Machine-learning estimates for materials that may not exist (not first-principles results)

At the ML-BEEF-vdW, on RPBE's structures level, the CoMg2 (211) surface [I4/mcm, #140] shows an energy of adsorption E_ad of hydrogen at the BEEF-vdW level of -0.46 eV.

At the ML-r2SCAN meta-GGA level, Mn12FeTb4 [Im-3m, #229] shows a formation energy per atom of 0.00 eV atom⁻¹.

At the ML-r2SCAN meta-GGA level, SnAlNb5Hf [I4/mmm, #139] shows a bulk modulus B of 153 GPa.

According to ML-r2SCAN meta-GGA, the amorphous Al2O3/Nb3Pt interface (remark: a learned potential made the glass) has a W_sep (unrelaxed) of 2.56 J m-2.

According to ML-HSE06 hybrid DFT, trirutile magnesium tantalate has an electronic dielectric constant of 4.31.

At the ML-r2SCAN meta-GGA level, amorphous Co-Si-Sc (24 at.% Si and 17 at.% Sc, balance Co) (remark: a learned potential made the glass) shows a formation energy per atom (E_form) of -0.29 eV atom⁻¹.

According to ML-r2SCAN meta-GGA, SnGe4Si2 [P-1] has a bulk modulus B of 72 GPa.

At the ML-r²SCAN+rVV10 with HSE06 band edges level, interstitial hydrogen in HfSr2S4 [Pnma, #62] (in the growth that favours it most) (remark: further charges may be stable) shows a midgap formation energy of 1.49 eV.

At the ML-HSE06 hybrid DFT level, Te2AlO3Br [P321, #150] shows an electronic dielectric constant of 5.23.

At the ML-r²SCAN+rVV10 with HSE06 band edges level, Cu(001) on Ti-ended CaTiO3(010) (orthorhombic perovskite structure) shows an E_c − E_F at the interface of 0.37 eV.

At the ML-HSE06 hybrid DFT level, Li6K3As2PSe12 [I-42m, #121] shows an estimated bandgap of 2.28 eV.

At the ML-r²SCAN+rVV10 level, Cd3In2Te6 [R3] shows a bulk modulus B of 29.0 GPa.

At the ML-r2SCAN meta-GGA level, RuMoV4 [P4/mmm, #123] shows a bulk modulus B of 237 GPa.

At the ML-r²SCAN+rVV10 level, a film of orthorhombic Zr2Se(100) on cubic Ge(110) (remark: this method failed a lab check) shows a work of separation (WoS) of 2.15 J m-2.

At the ML-r2SCAN meta-GGA level, the VRaS3 (11-20) surface [P63/mmc, #194] shows an E_vac − E_F of 4.70 eV.

According to ML-r²SCAN+rVV10, Im-3m Cs(110) on P63mc ZnO(11-20) (remark: this method failed a lab check) has a work of separation (WoS) of 0.78 J m-2.